Ag5GeSe2F15 [P2_1], (100) slab, from the bulk band edges by ML-DFT-HSE06 => ionization energy 7.64 eV